Output of a DFT surrogate for real and hypothetical materials (not calculations)

At the ML-HSE06+SOC level, an In₀.₀₆₂₅Al₀.₂₅Ga₀.₆₈₇₅N/AlN heterostructure, coherently strained to (101̄0)-oriented GaN shows an estimated band gap E_g of the second layer of 4.84 eV.
According to ML-r2SCAN+rVV10, the (001) surface of NaAlH₄ [P2₁/c, monoclinic] has a mean tensile surface stress (τ_11 + τ_22)/2 of 0.23 N/m.
According to ML-HSE06, the (100) surface of IrAsS [Pca2₁, orthorhombic] (from the bulk band edges) has an electron affinity of 3.88 eV.
At the ML-r2SCAN+rVV10 level, SrLuTe₄ [C2/m, monoclinic] shows a (ρλ)_max (worst transport axis) of 282 ×10⁻¹⁶ Ω m².